Surrogate-model predictions

According to ML-r2SCAN+rVV10, K₂PtS₂ (001) with a Fe₂B (001) overlayer (remark: this method failed a lab check: work of separation) has a work of separation of 0.3 J/m².
According to ML-r2SCAN+rVV10, PrB₆ (111) with a WB₂ (101̄2) overlayer has a work of separation of 2.5 J/m².
According to ML-r2SCAN+rVV10, YAlO₃ (001) with a TbHg (100) overlayer (remark: this method failed a lab check: work of separation) has a work of separation of 1.9 J/m².
According to ML-r2SCAN+rVV10, PtGe (101) with a Tm (0001) overlayer has a work of separation of 4 J/m².
According to ML-r2SCAN+rVV10, Pb₂ZrTiO₆ (110) [perovskite (100)] with a ZrAl₃ (001) overlayer (remark: this method failed a lab check: work of separation) has a work of separation of 2 J/m².
According to ML-r2SCAN+rVV10, P63mc PbI2(0001) [4H polytype] on C2/c ZrMo2O8(20-1) has a work of separation of 0.3 J/m².
According to ML-r2SCAN+rVV10, a film of Zn (0001) on NaTaO₃ (001) (remark: this method failed a lab check: a work of adhesion's change between two substrates) has a work of separation of 0.6 J/m².
At the ML-r2SCAN+rVV10 level, RbDyS₂ (0001) with a FeCo (110) overlayer (remark: this method failed a lab check: work of separation) shows a work of separation of 0.4 J/m².
According to ML-r2SCAN+rVV10, AlPO₄ (101̄0) with a Pt (111) overlayer (remark: this method failed a lab check: work of separation) has a work of separation of 0.7 J/m².
At the ML-r2SCAN+rVV10 level, Cu₃Al (001) with an Yb (100) overlayer shows a work of separation of 2.4 J/m².
According to ML-r2SCAN+rVV10, SrIn₂P₂ (0001) with a TaSe₃ (001) overlayer (remark: this method failed a lab check: work of separation) has a work of separation of 1.1 J/m².
At the ML-r2SCAN+rVV10 level, TaN (101̄0) [P6̄2m] with a ScAs (100) overlayer shows a work of separation of 2.4 J/m².
According to ML-r2SCAN+rVV10, GeF₂ (100) with a NiSi (001) overlayer (remark: this method failed a lab check: work of separation) has a work of separation of 1.1 J/m².
At the ML-r2SCAN+rVV10 level, HfSe₃ (101) with a Ni₃Ge (100) overlayer (remark: this method failed a lab check: work of separation) shows a work of separation of 2.6 J/m².
At the ML-r2SCAN+rVV10 level, CaCN₂ (011̄2) with a Fe₃Si (100) overlayer (remark: this method failed a lab check: work of separation) shows a work of separation of 1.1 J/m².
According to ML-r2SCAN+rVV10, Lu (101̄0) with a NbB₂ (101̄1) overlayer has a work of separation of 3.4 J/m².